Surrogate-model predictions

- orthorhombic Ru2Si(001)/trigonal La2O2Se(01-11) stack: ML-predicted r²SCAN+rVV10 (remark: this method failed a lab check: work of separation) work of separation per unit area 1.2 J/m2
- P21/c MoO2(100) on R3m KBrO3(11-20): ML-predicted r²SCAN+rVV10 (remark: this method failed a lab check: work of separation) work of separation per unit area 1.9 J/m2
- trigonal SrMg2Bi2(0001)/rhombohedral RbSmO2(0001) stack: ML-predicted r²SCAN+rVV10 work of separation per unit area 0.2 J/m2
- cubic Cu3Au(111)/cubic YbIn(100) stack: ML-predicted r²SCAN+rVV10 work of separation per unit area 2.5 J/m2
- monoclinic Ga4GeO8(001)/cubic Rb2SnCl6(110) stack: ML-predicted r²SCAN+rVV10 work of separation per unit area 0.3 J/m2
- Fm-3m RbCl(100) on P42/mnm RuIn3(001): ML-predicted r²SCAN+rVV10 work of separation per unit area 0.3 J/m2
- Pnnm OsP2(101) on Fd-3m MgAl2O4(100): ML-predicted r²SCAN+rVV10 work of separation per unit area 2 J/m2
- cubic BaMoO3(111)/hexagonal TaGe2(0001) stack: ML-predicted r²SCAN+rVV10 work of separation per unit area 2.9 J/m2
- cubic SmRh(110)/cubic LaBi(100) stack: ML-predicted r²SCAN+rVV10 work of separation per unit area 1.5 J/m2
- rhombohedral GaF3(10-14)/orthorhombic P2O5(100) stack: ML-predicted r²SCAN+rVV10 work of separation per unit area 0.6 J/m2
- cubic ZnTe(111)B/rhombohedral Bi2Te2Se(0001) stack: ML-predicted r²SCAN+rVV10 work of separation per unit area 0.3 J/m2
- cubic LuN(100)/orthorhombic CdP2(100) stack: ML-predicted r²SCAN+rVV10 work of separation per unit area 0.7 J/m2
- P63/mmc Ti(10-11) on P63/mmc Ru(0001): ML-predicted r²SCAN+rVV10 work of separation per unit area 5.5 J/m2
- cubic Mo(110)/orthorhombic PbBr2(100) stack: ML-predicted r²SCAN+rVV10 (remark: this method failed a lab check: work of separation) work of separation per unit area 1.3 J/m2
- Fd-3m LiZn(100) on P6/mmm YGa2(0001): ML-predicted r²SCAN+rVV10 work of separation per unit area 1.9 J/m2
- cubic Co(100)/W(100) [Im-3m] stack: ML-predicted r²SCAN+rVV10 work of separation per unit area 4.9 J/m2